Machine-learning estimates, not calculations

- rhombohedral LaCuO₃(101̄4)/rhombohedral Bi(011̄2): estimated r2SCAN+rVV10 work of separation (WoS) 1.17 J/m^2